Properties predicted by machine learning for materials that may not exist.

formula; space group; case; method; remark; result
ErNiSb; F-43m; -; ML-r2SCAN+rVV10; -; effective mass of holes 0.32 m0
GaB3P4; P-43m; phosphorus-on-boron antisite (PB); ML-r2SCAN+rVV10 with HSE06 band edges; further charges may be stable; charge-state transition level (0/+) referenced to the VBM 1.4 eV
amorphous Co–Se–S (17 at.% Co, 37 at.% Se and 46 at.% S); -; -; ML-r2SCAN+rVV10; a learned potential made the glass; energy of formation -0.1 eV per atom
CrSn(SO4)2; C2/m; magnesium on the tin site (MgSn), in the growth that favours it most; ML-r2SCAN with HSE06 band edges; further charges may be stable; formation energy (EF = Eg/2) 0.3 eV